| compound | functional | remark | E_form [eV atom⁻¹] |
|---|---|---|---|
| amorphous Si72La28 oxynitride with 13% N | ML-r2SCAN+rVV10 | a learned potential made the glass | -2.95 |
| amorphous Co71P19Hf10 | ML-DFT (r2SCAN) | a learned potential made the glass | -0.24 |
| amorphous Ge60Fe40 oxide | ML-r2SCAN+rVV10 | a learned potential made the glass | -1.85 |
| a-In33Ge26Te41 (at.%) | ML-r2SCAN+rVV10 | a learned potential made the glass | -0.10 |